These calculated values have been blurred a little, so none is exact.

Question: For Niᵢ diffusion in wurtzite aluminum nitride (q=+2, unpaired electrons: 2), what is the energy barrier for migration within the (0 0 1) plane in approximate HSE06? Answer: 2.02 eV.
For reference, the approximate r2SCAN+rVV10 with HSE06 band edges conduction band offset ΔEc (positive if lower in SnSb₂Te₄) for a PtO₂/SnSb₂Te₄ van der Waals heterostructure is about 0.16 eV.
Within the approximate HSE06 with spin–orbit coupling approximation, the valence band offset ΔEv (positive if lower in AlAs₀.₄₃₇₅P₀.₅₆₂₅) for the GaP/AlAs₀.₄₃₇₅P₀.₅₆₂₅ heterojunction grown on GaP(001) takes the value about 0.32 eV.
In the case of potassium in an interstitial position paired with a substitutional carbon impurity at the silicon site in α-quartz silica, the pairing energy for C_Si⁰ + Kᵢ⁺ ⇌ (C_Si–Kᵢ)⁺ (positive if bound) from approximate HSE06 is about -0.10 eV.
Approximate r2SCAN+rVV10 with HSE06 band edges | a ZrNI/MgAl₂Se₄ van der Waals heterostructure | conduction band offset ΔEc (positive if lower in MgAl₂Se₄) | about -0.53 eV
Q: What is the approximate HSE06 maximum E_saddle among steps that move the dopant for diffusion of the Sn_Ga-V_Ga complex in wurtzite gallium nitride (q=-2)? A: 1.3 eV.
Approximate r2SCAN+rVV10 predicts the interfacial work of separation for RuAl₂ (001) on an InSe (0001) (P6₃/mmc) substrate to be 0.83 J m⁻².
Approximate HSE06 predicts the pairing energy for neutral defects (positive if bound) for La on Hf's site next to Sc on Hf's site in HfZrO4 (Pc, an ordered alloy) (remark: the host may rearrange around La_Hf–Sc_Hf(0)) to be 1.40 eV.
Our approximate HSE06 estimate of the pairing energy for neutral defects (positive if bound) for hydrogen in an interstitial position paired with hydrogen in an interstitial position in α-quartz silica (P3₂21) is 3.80 eV.
When an interstitial bromine impurity at the film-substrate interface of Si₀.₅Ge₀.₅ on Si(110) (1.19×10¹⁴ cm⁻²) (remark: another sort of site lies lower; the alloy is an ordered stand-in) is treated with approximate r2SCAN, the E_seg (from bulk Si) is -0.21 eV.
Question: For hydrogen in an interstitial position paired with a substitutional aluminum impurity at the hafnium site in polar orthorhombic hafnium oxide (Pca2₁), what is the transition level (2−/0) above Ev in approximate HSE06? Answer: about 4.39 eV.
With exchange and correlation described by approximate r2SCAN+rVV10 with HSE06 band edges, the valence band offset ΔEv (positive if lower in ZrO₂) for a film of CuBS₂ (101) on tetragonal ZrO₂ (001) is about 3.13 eV.
The approximate r2SCAN+rVV10 with HSE06 band edges number for the valence band offset ΔEv (positive if lower in Si) of a film of BaTe (100) on Si (100) is about -0.73 eV.
When the SrZr₀.₅Sn₀.₅O₃/KTaO₃ heterojunction grown on SrZr₀.₅Sn₀.₅O₃(001) is treated with approximate dielectric-dependent hybrid with spin–orbit coupling, the valence band offset ΔEv (positive if lower in KTaO₃) is -0.79 eV.
Evaluating the donor level (0/+) above Ev for a boron monovacancy paired with a substitutional silicon impurity at the boron site in h-boron nitride (P6₃/mmc) (remark: Si_B–v_B(+1) has rearranged away from the named sites) with approximate r2SCAN gives 1.15 eV.
Checked the approximate HSE06 impurity transfer energy from bulk In₀.₅Ga₀.₅As to bulk In₀.₅Al₀.₅As for Zn_Al, Zn_Ga or Zn_In at the In₀.₅Al₀.₅As/In₀.₅Ga₀.₅As(001) interface (1.44×10¹⁴ cm⁻²) and got about 0.2 eV.
